| crystal | space group | functional | elastic constant (C12) [GPa] |
|---|---|---|---|
| Sn3Ni4BaB8 | Cm | ML-r2SCAN meta-GGA | 65 |
| Al2HfGeO6 | C2/c | ML-r2SCAN+U | 68 |
| Ca5Zr10Si6Sn3 | P212121 | ML-r2SCAN meta-GGA | 49 |
| Ti5Au2C3 | P6/mmm | ML-r2SCAN meta-GGA | 119 |
| Ca3AlNi8 | R3m | ML-r2SCAN meta-GGA | 85 |
| Cu3InAl8As2Se10 | C2/m | ML-r2SCAN+rVV10 and r2SCAN | 27 |
| ordered Sn0.4Ge0.6S2 | I-42d | ML-r2SCAN+rVV10 | 11 |
| Al6CaSiP3 | P-6m2 | ML-r2SCAN meta-GGA | 59 |
| C6H5N3OS | P-1 | ML-r2SCAN+U | 10 |
| La3Pt13B2 | P6/mmm | ML-r2SCAN meta-GGA | 145 |
| Sn3PtLa2 | Cm | ML-r2SCAN meta-GGA | 56 |
| Al3Cu2Mg | P4/mmm | ML-r2SCAN meta-GGA | 74 |